ScHf₃O₆ (space group Cmm2) by ML-r²SCAN -> predicted electronic band gap 0.00 eV
CaAuAlO4 (space group P21/c) by ML-r²SCAN -> ε(0) 9.8
Si₁₄H₁₇NO₃S (space group P2₁) by ML-r2SCAN+rVV10 -> m_h* 4.7 m0
CaMnCl₄ (space group P2/m) by ML-HSE -> high-frequency relative permittivity 2.91
ErPtGe (space group Immm), neutral Ge vacancy (V_Ge), Ge-rich by ML-r²SCAN -> formation energy 2.46 eV
C₃H₁₁GaFSi (space group C2/c) by ML-r2SCAN+rVV10 (remark: without LO-TO splitting) -> maximum zone-center phonon frequency (no LO-TO splitting) 3257 1/cm
Mn₃FeS₆ (space group R3̄), (112̄6)-oriented surface by ML-r2SCAN+rVV10 -> WF 5.47 eV
Ta₃WMo₈ (space group Immm), (001)-oriented surface by ML-BEEF-vdW, on RPBE's structures -> ΔE_CO* (BEEF-vdW) -1.88 eV
Cu with N in solid solution (800 K) by ML-r²SCAN -> grain boundary segregation free energy -0.57 eV
interface of In₀.₁₈₇₅Ga₀.₈₁₂₅As₀.₆₂₅Sb₀.₃₇₅ with In₀.₃₁₂₅Ga₀.₆₈₇₅As on InP(110) by ML-HSE06 + spin-orbit coupling (remark: this method failed a lab check) -> conduction band offset E_c(second layer) − E_c(first layer) -0.33 eV
Ti₃B₂N₂ (space group R3̄m) by ML-r²SCAN -> shear modulus 223 GPa
LiH₄F₅ (space group I4/m), neutral H vacancy (V_H), H-rich by ML-r²SCAN -> formation energy 4.72 eV